| crystal | space group | case | theory | remark | result |
|---|---|---|---|---|---|
| a-Ta0.25Te0.51Se0.24 | - | - | ML-r2SCAN+rVV10 | a learned potential made the glass | density 6.71 g/cm³ |
| amorphous silicon-boron-nitrogen-hydrogen (15 at.% Si, 16 at.% B, 34 at.% N and 35 at.% H, 1.950 g/cc) | - | - | ML-DFT (r2SCAN) | a learned potential made the glass | static dielectric constant 5.24 |
| TaBPd2 | I4/mmm, #139 | - | ML-DFT (r2SCAN) | - | formation energy -0.27 eV per atom |
| KNa4CoO7 | Pcca, #54 | T/K = 300 | ML-r2SCAN+U | - | isotopically pure lattice thermal conductivity 1.66 W/(m K) |
| InZr2Te4 | P2/m, #10 | vacancy-mediated Te self-diffusion, path: the easiest | ML-r2SCAN+rVV10 on a learned potential's paths | - | migration barrier 1.11 eV |
| Ca5Mn5Si3O14F4 | C2, #5 | - | ML-DFT (r2SCAN) | - | electronic permittivity 3.12 |
| amorphous Al72Y28 oxide | - | - | ML-hybrid DFT (HSE06) | a learned potential made the glass | estimated gap with tail states 5.24 eV |
| Li2Ga2GeS6 | Fdd2, #43 | - | ML-DFT (r2SCAN) | - | mean electron effective mass 1.16 electron masses |